Predictions of a model fitted to DFT for known or invented materials (not simulated directly)

Calculations on Rb$_{4}$MgCd$_{3}$Cl$_{12}$ (space group Im-3m, cubic) with ML-HSE06 yield an estimated energy gap of 3.83 eV.
With ML-r²SCAN, we obtain for amorphous Si$_{0.46}$H$_{0.37}$N$_{0.17}$ (2.176 g/cm3) (remark: a learned potential made the glass) a dielectric constant κ (static) of 9.4.
With ML-r2SCANh, we obtain for Sr6ScTaMn4O15 (space group P21/c) an electronic part of the relative permittivity (ε$_{el}$) of 4.75.
Calculations on the interface of Si$_{0.4375}$Ge$_{0.5}$Sn$_{0.0625}$ with AlP$_{0.1875}$As$_{0.8125}$ grown on Al$_{0.875}$Ga$_{0.125}$As(001) with ML-HSE06 + spin-orbit coupling (remark: this method failed a lab check) yield a valence band offset ΔE$_{v}$ (positive if lower in AlAs$_{0.8125}$P$_{0.1875}$) of 0.97 eV.
Calculations on amorphous HfO$_{2}$ with a Hf$_{3}$Ni metal gate, with 4.5 interfacial O atoms per nm² with ML-r²SCAN (remark: a learned potential made the glass) yield an unrelaxed work of separation of 3.78 J/m².
Calculations on the LaS/SiGe(100) interface with ML-r²SCAN yield an areal energy density of the interface of 0.72 J/m².
Calculations on amorphous HfO$_{2}$ with a Tc$_{3}$Tl metal gate with ML-r²SCAN (remark: a learned potential made the glass; this method failed a lab check) yield an effective work function (EWF) of 4.08 eV.
Calculations on K$_{2}$RbNbS$_{4}$ (space group Fddd, orthorhombic) with ML-r2SCAN+rVV10 yield a hole mass of 2.21 mₑ.
With ML-r2SCAN and r2SCAN+rVV10, we obtain for C$_{12}$H$_{12}$F$_{4}$O$_{8}$Mg (space group P-1, triclinic) a static dielectric constant ε$_{0}$ of 3.87.
Calculations on BaSrTiO$_{4}$ (space group P2$_{1}$/m, monoclinic) with ML-r²SCAN yield an effective mass of electrons of 0.69 mₑ.
With ML-r²SCAN, we obtain for Ca2SnS4 (space group I-4) an electronic part of the relative permittivity (ε$_{el}$) of 4.65.
Calculations on the interface of β-AlGaO$_{3}$ with β-AlGa$_{0.75}$In$_{0.25}$O$_{3}$ grown on β-Ga$_{2}$O$_{3}$(001) with an ML model of a dielectric-dependent hybrid + spin-orbit coupling (remark: this method failed a lab check) yield a conduction band offset ΔE$_{c}$ (positive if lower in β-AlGaO$_{3}$) of -0.36 eV.